Task: estimate the ML-r2SCAN with HSE06's shift result for amorphous Si82La13P5 oxide (remark: a learned potential made the glass; this method failed a lab check).
Answer: predicted Tauc optical gap 6.70 eV

Task: estimate the ML-r2SCAN with HSE06's shift result for a-AlSiBaON (22 at.% Al, 16.5 at.% Si, 0.79 at.% Ba, 48.57 at.% O and 12.14 at.% N) (remark: a learned potential made the glass; this method failed a lab check).
Answer: predicted Tauc optical gap 5.52 eV

Q: What does ML-r2SCAN with HSE06's shift give for a-SiAlON (36.2 at.% Si, 3.6 at.% Al, 25.3 at.% O and 34.9 at.% N) (remark: a learned potential made the glass; this method failed a lab check)?
A: The predicted Tauc optical gap is 5.05 eV.

Task: estimate the ML-r2SCAN with HSE06's shift result for a-Zn-Te-Se-Al (11 at.% Te, 9 at.% Se and 8 at.% Al, balance Zn) (remark: a learned potential made the glass; this method failed a lab check).
Answer: predicted Tauc optical gap 1.49 eV

Q: What does ML-r2SCAN with HSE06's shift give for amorphous silicon sodium boron oxide (Na/(Si+Na+B) = 0.28, B/(Si+Na+B) = 0.23) (remark: a learned potential made the glass; this method failed a lab check)?
A: The predicted Tauc optical gap is 6.41 eV.

Q: What does ML-r2SCAN with HSE06's shift give for amorphous hafnium silicon tantalum boron oxide (Si/(Hf+Si+Ta+B) = 0.29, Ta/(Hf+Si+Ta+B) = 0.29, B/(Hf+Si+Ta+B) = 0.09) (remark: a learned potential made the glass; this method failed a lab check)?
A: The predicted Tauc optical gap is 5.13 eV.

Q: What does ML-r2SCAN with HSE06's shift give for a-BiPAlON (23.2 at.% Bi, 9.5 at.% P, 8.7 at.% Al, 32.8 at.% O and 25.8 at.% N) (remark: a learned potential made the glass; this method failed a lab check)?
A: The predicted Tauc optical gap is 2.84 eV.

Task: estimate the ML-r2SCAN with HSE06's shift result for a-ZrMgON (20.9 at.% Zr, 20.1 at.% Mg, 53.1 at.% O and 5.9 at.% N) (remark: a learned potential made the glass; this method failed a lab check).
Answer: predicted Tauc optical gap 4.24 eV

Task: estimate the ML-r2SCAN with HSE06's shift result for amorphous Te39Se61 (remark: a learned potential made the glass; this method failed a lab check).
Answer: predicted Tauc optical gap 0.84 eV

Task: estimate the ML-r2SCAN with HSE06's shift result for amorphous Al48La30Hf22 oxide (remark: a learned potential made the glass; this method failed a lab check).
Answer: predicted Tauc optical gap 5.82 eV

Task: estimate the ML-r2SCAN with HSE06's shift result for a-S-Si-Se (37 at.% Si and 19 at.% Se, balance S) (remark: a learned potential made the glass; this method failed a lab check).
Answer: predicted Tauc optical gap 2.95 eV

Task: estimate the ML-r2SCAN with HSE06's shift result for a-Nb-Se-Sb (29 at.% Se and 11 at.% Sb, balance Nb) (remark: a learned potential made the glass; this method failed a lab check).
Answer: predicted Tauc optical gap 2.33 eV

Q: What does ML-r2SCAN with HSE06's shift give for amorphous lead tantalum lanthanum oxide (Ta/(Pb+Ta+La) = 0.22, La/(Pb+Ta+La) = 0.18) (remark: a learned potential made the glass; this method failed a lab check)?
A: The predicted Tauc optical gap is 3.09 eV.

Task: estimate the ML-r2SCAN with HSE06's shift result for a-Ge-P (35 at.% P, balance Ge) (remark: a learned potential made the glass; this method failed a lab check).
Answer: predicted Tauc optical gap 0.72 eV

Q: What does ML-r2SCAN with HSE06's shift give for a-SiCaBSrON (20.9 at.% Si, 8.4 at.% Ca, 5.6 at.% B, 5.2 at.% Sr, 52.1 at.% O and 7.8 at.% N) (remark: a learned potential made the glass; this method failed a lab check)?
A: The predicted Tauc optical gap is 5.77 eV.

Q: What does ML-r2SCAN with HSE06's shift give for amorphous titanium dioxide (remark: a learned potential made the glass; this method failed a lab check)?
A: The predicted Tauc optical gap is 3.97 eV.

Q: What does ML-r2SCAN with HSE06's shift give for amorphous Si64K36 oxide (remark: a learned potential made the glass; this method failed a lab check)?
A: The predicted Tauc optical gap is 5.92 eV.

Q: What does ML-r2SCAN with HSE06's shift give for a-SiHfON (31.8 at.% Si, 7 at.% Hf, 28.1 at.% O and 33 at.% N) (remark: a learned potential made the glass; this method failed a lab check)?
A: The predicted Tauc optical gap is 4.10 eV.

Task: estimate the ML-r2SCAN with HSE06's shift result for a-As-Se-Zn (20 at.% Se and 18 at.% Zn, balance As) (remark: a learned potential made the glass; this method failed a lab check).
Answer: predicted Tauc optical gap 1.10 eV

Q: What does ML-r2SCAN with HSE06's shift give for amorphous titanium yttrium tin oxide (Ti0.81Y0.14Sn0.05O1.93) (remark: a learned potential made the glass; this method failed a lab check)?
A: The predicted Tauc optical gap is 4.07 eV.

Q: What does ML-r2SCAN with HSE06's shift give for a-S-Se (41 at.% Se, balance S) (remark: a learned potential made the glass; this method failed a lab check)?
A: The predicted Tauc optical gap is 1.95 eV.

Q: What does ML-r2SCAN with HSE06's shift give for a-SiZnON (32.1 at.% Si, 11.3 at.% Zn, 19.3 at.% O and 37.4 at.% N) (remark: a learned potential made the glass; this method failed a lab check)?
A: The predicted Tauc optical gap is 4.09 eV.

Task: estimate the ML-r2SCAN with HSE06's shift result for W0.86P0.14Ox glass (remark: a learned potential made the glass; this method failed a lab check).
Answer: predicted Tauc optical gap 3.93 eV

Q: What does ML-r2SCAN with HSE06's shift give for amorphous Ta81Cu19 oxynitride with 40% N (remark: a learned potential made the glass; this method failed a lab check)?
A: The predicted Tauc optical gap is 3.22 eV.

Q: What does ML-r2SCAN with HSE06's shift give for amorphous aluminum magnesium tungsten oxide (Mg/(Al+Mg+W) = 0.29, W/(Al+Mg+W) = 0.21) (remark: a learned potential made the glass; this method failed a lab check)?
A: The predicted Tauc optical gap is 4.49 eV.

Q: What does ML-r2SCAN with HSE06's shift give for amorphous aluminum potassium silicon magnesium oxide (K/(Al+K+Si+Mg) = 0.26, Si/(Al+K+Si+Mg) = 0.18, Mg/(Al+K+Si+Mg) = 0.17) (remark: a learned potential made the glass; this method failed a lab check)?
A: The predicted Tauc optical gap is 5.22 eV.

Task: estimate the ML-r2SCAN with HSE06's shift result for amorphous yttrium lead oxide (Y0.98Pb0.02O1.49) (remark: a learned potential made the glass; this method failed a lab check).
Answer: predicted Tauc optical gap 4.67 eV

Q: What does ML-r2SCAN with HSE06's shift give for amorphous boron silicon oxide (Si/(B+Si) = 0.26) (remark: a learned potential made the glass; this method failed a lab check)?
A: The predicted Tauc optical gap is 8.08 eV.

Task: estimate the ML-r2SCAN with HSE06's shift result for amorphous Sc63La24Si9Al4 oxynitride with 50% N (remark: a learned potential made the glass; this method failed a lab check).
Answer: predicted Tauc optical gap 3.29 eV

Task: estimate the ML-r2SCAN with HSE06's shift result for a-Se-S (47 at.% S, balance Se) (remark: a learned potential made the glass; this method failed a lab check).
Answer: predicted Tauc optical gap 1.83 eV

Q: What does ML-r2SCAN with HSE06's shift give for amorphous Si81B11C8 oxide (remark: a learned potential made the glass; this method failed a lab check)?
A: The predicted Tauc optical gap is 8.01 eV.

Task: estimate the ML-r2SCAN with HSE06's shift result for amorphous Ta33Si27Y26Hf14 oxide (remark: a learned potential made the glass; this method failed a lab check).
Answer: predicted Tauc optical gap 5.14 eV